Estimates, from a fitted model

ML-estimated linear thermal expansivity [10⁻⁶/K]
ordered Al0.8Ga0.2 20.4
InC3O3 14.9
Y0.97Dy0.03MnO3 8.9
Pb0.2Sn0.8 19.5
Ti9Sn3N16 8.0
Cu6Al5 16.4
ZnIr 10.1
Cu0.2Zn0.8CO3 11.2
LiAgO 17.3
Al3K2O8P 12.5
Sr3N2 15.6
BeMoO4 15.5
MnV2Sn 12.2
NaAl0.9Pd0.1Ge [P4/nmm] 24.7
Sc3As5O12 14.4
CdSiN2 4.8